Estimated by a model fitted to DFT

| crystal | method | remark | ideal work of separation [J/m2] |
|---|---|---|---|
| PtTe₂(0001) with a ZrGe(010) overlayer | ML-estimated r2SCAN+rVV10 | - | 1.31 |
| Pnma BaSi2O5(100) on R-3m KErTe2(0001) | ML-estimated r2SCAN+rVV10 | - | 1.04 |
| LaNbO₄(221̄) with a TlErS₂(0001) overlayer | ML-estimated r2SCAN+rVV10 | - | 0.31 |
| SrSe(100) with a 6H SiC(0001)A overlayer | ML-estimated r2SCAN+rVV10 | - | 0.89 |
| ZrC(100) with a RhSi(100) overlayer | ML-estimated r2SCAN+rVV10 | - | 3.01 |
| VIr₃(110) with a Na(110) overlayer | ML-estimated r2SCAN+rVV10 | - | 1.79 |
| F-43m Li2AgSb(110) on Pn-3m Ag2O(110) | ML-estimated r2SCAN+rVV10 | - | 2.02 |
| Fe(100) with a TaNi₂(112) overlayer | ML-estimated r2SCAN+rVV10 | - | 4.43 |
| Pt₅Se₄(001) with a Li(100) overlayer | ML-estimated r2SCAN+rVV10 | - | 2.6 |
| P63/mmc Ti3Al(0001) on Fm-3m Au(100) | ML-estimated r2SCAN+rVV10 | - | 3.97 |
| Pm-3m Ti3InN(100) on P42/mnm TiO2(100) | ML-estimated r2SCAN+rVV10 | this method failed a lab check: work of separation | 2.49 |
| P4/mmm CoPt(001) on Pm-3m TiRe(110) | ML-estimated r2SCAN+rVV10 | - | 5.18 |
| ZrW₂(110) with an Y₂BiO₂(001) overlayer | ML-estimated r2SCAN+rVV10 | - | 3.1 |
| Pm-3m TbHg(100) on P42/nmc ZrO2(101) | ML-estimated r2SCAN+rVV10 | this method failed a lab check: work of separation | 1.85 |
| P4/mmm MnPd(101) on P-3m1 BaMg2As2(0001) | ML-estimated r2SCAN+rVV10 | this method failed a lab check: work of separation | 1.83 |
| P42/mnm CoGa3(001) on Im-3m V(100) | ML-estimated r2SCAN+rVV10 | - | 4.03 |